Estimated by a model fitted to DFT

Q: What does ML-r2SCAN+rVV10 give for the P6₃mc MgTe(112̄0)/I4̄ Cu₂ZnSnS₄(001) interface?
A: The work of separation W_sep is 0.82 J/m².

Q: What does ML-r2SCAN+rVV10 give for the Pm3̄m Ti₃InN(110)/I4/mcm Mo₅Si₃(110) interface?
A: The work of separation W_sep is 4.17 J/m².

Q: What does ML-r2SCAN+rVV10 give for the Pm3̄m FeRh(100)/P6₃/mcm Y₅Ge₃(101̄0) interface?
A: The work of separation W_sep is 3.12 J/m².

Task: estimate the ML-r2SCAN+rVV10 result for the Fm3̄m Ir(111)/Pbcn W₂C(101) interface.
Answer: work of separation W_sep 4.96 J/m²